{"formula": "Cs4CaZnCd2As4", "sg": "Cm", "xc": "ML-r2SCAN + spin-orbit coupling", "conduction spin splitting [meV]": 0.0}
{"formula": "Ba₂Mn₃AgGe₄", "sg": "#115", "xc": "ML-r²SCAN", "reflectance (633 nm) [%]": 46.4}
{"formula": "Ti₄ZnIr₁₂Pt₂Rh₃", "sg": "#2", "xc": "ML-r²SCAN", "resistivity times mean free path along best axis [×10⁻¹⁶ Ω m²]": 11.4}
{"formula": "CuCeSnSe4", "sg": "Imma", "xc": "ML-r²SCAN", "interband ε2 (1 eV)": 5.29}